hexagonal Hf₆AgTe₂ (#189) was studied in ML-DFT-r2SCAN, where its mass density equals 12.4 g/cm3.
Within ML-DFT-r2SCAN, RhSbSe (Pbca) is found to have a mass density of 8.31 g/cm3.